Estimated by a model fitted to DFT

Q: What does ML-predicted r2SCAN+rVV10 give for cubic KI(110) deposited on tetragonal InGaAs₂(100) [zincblende (110)]?
A: The work per unit area to separate the interface into two free surfaces is 0.31 J/m².

Q: What does ML-predicted r2SCAN+rVV10 give for Pm-3m CoAl(110) on P42/mnm V8N(110)?
A: The work per unit area to separate the interface into two free surfaces is 4.09 J/m².

Task: estimate the ML-predicted r2SCAN+rVV10 result for Pm-3m LaPd3(100) on Pm-3m CoGa(110).
Answer: work per unit area to separate the interface into two free surfaces 3.2 J/m²

Task: estimate the ML-predicted r2SCAN+rVV10 result for hexagonal Ti₃SiC₂(0001) deposited on orthorhombic YGe(001).
Answer: work per unit area to separate the interface into two free surfaces 2.64 J/m²

Task: estimate the ML-predicted r2SCAN+rVV10 result for tetragonal Ag₂ZnSnS₄(103) deposited on trigonal Cs₂PtC₂(10-10).
Answer: work per unit area to separate the interface into two free surfaces 0.67 J/m²

Task: estimate the ML-predicted r2SCAN+rVV10 result for Fm-3m TbAs(100) on Pnma SrCaGe(001) (remark: this method failed a lab check: work of separation).
Answer: work per unit area to separate the interface into two free surfaces 1 J/m²

Task: estimate the ML-predicted r2SCAN+rVV10 result for orthorhombic Ir₂Si(100) deposited on cubic HoHg(110).
Answer: work per unit area to separate the interface into two free surfaces 3.74 J/m²

Q: What does ML-predicted r2SCAN+rVV10 give for cubic ScNi₂(111) deposited on tetragonal Zr₂Si(101)?
A: The work per unit area to separate the interface into two free surfaces is 3.82 J/m².